# Machine-learning estimates for known or invented materials

With ML-HSE06, we obtain for the (110) Mn2O5V surface (C2/c, No. 15) (from the bulk band edges) an IP of 6.68 eV.